Rough figures, taken from calculations and perturbed at random

With approximate HSE06, we obtain for substitutional fluorine on the oxygen site neighboring a magnesium vacancy in periclase (magnesium monoxide) an association energy for E$_{F}$ at the CBM (positive = bound) of 1.08 eV. Calculations on a substitutional gold impurity neighboring a vanadium interstitial in diamond cubic elemental silicon in Fd$\bar{3}$m, cubic with approximate HSE06 yield an association energy for neutral defects (positive = bound) of 1.56 eV. With approximate HSE06, we obtain for an indium vacancy neighboring a phosphorus vacancy in zinc-blende indium monophosphide in F$\bar{4}$3m, cubic (remark: v_In(0) can rearrange into a lower defect; the host may rearrange around v_In(0); v_In can rearrange into a lower defect) an association energy for neutral defects (positive = bound) of 2.89 eV. Calculations on Hf on Al's site next to a vacancy of O in α-Al2O3 in R-3c with approximate HSE06 yield an association energy for (Hf$_\text{Al}$–V$_\text{O}$)′ formed from Hf$_\text{Al}$′ + V$_\text{O}^{×}$ (positive = bound) of 3.09 eV. With approximate HSE06, we obtain for Ge on In's site next to Mo on In's site in bixbyite In2O3 in Ia-3 an association energy for E$_{F}$ at midgap (positive = bound) of -0.59 eV. With approximate HSE06, we obtain for antisite arsenic on the gallium sublattice neighboring substitutional indium on the gallium site in zinc-blende gallium monoarsenide an association energy for neutral defects (positive = bound) of -0.09 eV. Calculations on antisite silicon on the carbon sublattice neighboring substitutional vanadium on the silicon site in 4H-carborundum with approximate HSE06 yield an association energy for (Si$_\text{C}$–vanadium$_\text{Si}$)$^{••}$ formed from Si$_\text{C}^{•}$ + vanadium$_\text{Si}^{•}$ (positive = bound) of 1.24 eV. With approximate HSE06, we obtain for substitutional lanthanum on the hafnium site neighboring a lithium interstitial in monoclinic hafnium(IV) oxide in P2$_{1}$/c, monoclinic an association energy for E$_{F}$ at midgap (positive = bound) of 0.47 eV.